Learned estimates of DFT results for real and hypothetical materials:

At the ML-r²SCAN with HSE06 band edges level, O-site Br in magnesium zinc oxide (Mg2ZnO3) in P-3m1 (under the most favorable growth conditions for the defect) (remark: further charges may be stable) shows a formation energy with Fermi level in mid gap of 2.9 eV. According to ML-r2SCAN, HgCu7Zn4Al21P14S19 in R3 has an electronic permittivity by r2SCAN of 6.7. At the ML-r2SCAN level, Ru in Pd at 650 K shows a free energy of segregation to grain boundaries of -0.2 eV. At the ML-r²SCAN0 level, rubidium rhenium oxide (Rb4Re2O9) in P4/n shows an electronic permittivity of 2.5.